Estimated by a model fitted to DFT

{"formula": "HfO2", "sg": "P21/c", "case": "Co atom at an interstitial site [+3], monoclinic", "xc": "surrogate r2SCAN", "activation energy for migration [eV]": 3.73}
{"formula": "4H-SiC", "case": "P on Si's site next to Pd on Si's site", "xc": "surrogate HSE06", "remark": "shallow levels aren't counted", "thermodynamic 0/-1 level above the valence band [eV]": 1.98}